Estimated by a model fitted to DFT

Pb(111) on Zr-ended CaZrO3(010) (orthorhombic perovskite structure); ML-estimated r2SCAN+rVV10 (remark: this method failed a lab check: a work of adhesion's change between two substrates); work of separation: 0.58 J/m²
TaP(103) on a PdCoO₂(01-12) substrate; ML-estimated r2SCAN+rVV10; work of separation: 1.74 J/m²
PdSe₂(001) on a SrCuAs(10-10) substrate; ML-estimated r2SCAN+rVV10; work of separation: 0.88 J/m²
Fm-3m Pt(111) on Pnnm PtGe2(110); ML-estimated r2SCAN+rVV10; work of separation: 3.26 J/m²
P4/mmm MnIr(112) on C2/c Ta6S(10-1); ML-estimated r2SCAN+rVV10; work of separation: 4.15 J/m²
NbB(010) on a ZnAl₂Te₄(100) substrate; ML-estimated r2SCAN+rVV10 (remark: this method failed a lab check: work of separation); work of separation: 1.68 J/m²
YSe(100) on a trigonal La₂O₃(0001) substrate; ML-estimated r2SCAN+rVV10 (remark: this method failed a lab check: work of separation); work of separation: 0.94 J/m²
Sb₂Se₃(101) on a SiGe(110) substrate; ML-estimated r2SCAN+rVV10; work of separation: 0.82 J/m²
Au(111) on a Ta₂Si(101) substrate; ML-estimated r2SCAN+rVV10; work of separation: 3.16 J/m²
MnGa(001) on a CaMg₂As₂(10-11) substrate; ML-estimated r2SCAN+rVV10 (remark: this method failed a lab check: work of separation); work of separation: 1.36 J/m²
Au(001) on Ti-ended Ti3AlC2(0001) (312 MAX structure); ML-estimated r2SCAN+rVV10 (remark: this method has passed no lab check, and failed one on pairs that react); work of separation: 4.34 J/m²
Ir(001) bonded to Hf-terminated SrHfO₃(010); ML-estimated r2SCAN+rVV10 (remark: this method failed a lab check: a work of adhesion's change between two substrates); work of separation: 1.8 J/m²